compound, symmetry, case, theory, conduction-band effective mass [m0]
CsErCdTe₃, Cmcm, -, ML-r2SCAN+rVV10, 0.56
ZnPdF₄, Cc, -, ML-r2SCAN+U, 4.0
NiNb2O6, Pbcn, -, ML-r2SCAN+U, 3.7
KBaVO₄, Pnma, -, ML-r2SCAN, 5.4
Na₃CoH₆, Pnma, -, ML-r2SCAN, 0.89
RhPTe, C2/c, -, ML-r2SCAN, 0.55
KLuW₂S₈, Pbcn, -, ML-r2SCAN, 2.00
La3TlCl12, P3, -, ML-r2SCAN+rVV10, 2.57
CaZnSi₂N₄, I4̄, -, ML-r2SCAN, 0.40
(H3O)Ni(AsF6)2F, P-1, -, ML-r2SCAN+U+rVV10, 1.54
Al₃Te₆P₈Se₆, P1̄, -, ML-r2SCAN, 2.25
C₁₀H₁₃BiO, I4̄, -, ML-r2SCAN+rVV10, 2.67
CdZnS2, P-4m2, -, "ML-r2SCAN+rVV10, without spin-orbit coupling, over all directions", 0.185
Cs₄TiF₇, C2/m, -, ML-r2SCAN+U, 14.5
ordered Cs₂.₅Na₀.₅NbBr₆O₂, C2/m, -, ML-r2SCAN+rVV10, 7.4
K₂NiSn₃O₈, R3̄m, -, ML-r2SCAN+U, 0.36
LiAg₂VO₄, Pna2₁, -, ML-r2SCAN, 1.44
P₄H₁₂N₆Se₃, P1̄, -, ML-r2SCAN+rVV10, 1.43
BaAgScSe₃, P2₁/m, -, ML-r2SCAN+rVV10, 0.58
Mn₅Se₄O₁₅, Pm3̄m, -, ML-r2SCAN+rVV10, 2.59
Ca₂₃Nb₄Zn₃Cd₆O₄₂, Cm, carriers: electrons, "ML-HSE06 with spin-orbit coupling where it matters, over all directions", 0.66
ordered Ba₀.₂₅Ca₀.₇₅F₂, Pm3̄m, -, ML-r2SCAN, 0.61
ordered Sn₀.₅Ge₀.₅F₂, Cmce, -, ML-r2SCAN+rVV10, 0.94
Ba₂PuSe₃S, Immm, -, ML-r2SCAN+rVV10, 6.8
AgBiTe₂O₈, I4̄, -, ML-r2SCAN, 0.57
NbV2P3O15, C2, -, ML-r2SCAN, 5.3
NaTlBiS₃Cl, R3, -, ML-r2SCAN, 0.57
LuSb2O4Cl, P4/mmm, -, ML-r2SCAN, 0.28
ordered AgBSe₀.₅S₁.₅, P1̄, -, ML-r2SCAN, 0.48
RbLiAgP, P2₁/m, -, ML-r2SCAN+rVV10, 0.36
BaSr2CaCl8, Pmmm, -, ML-r2SCAN+rVV10, 0.85
Cr4H10O6Ti, C2/c, -, ML-r2SCAN+rVV10, 6.7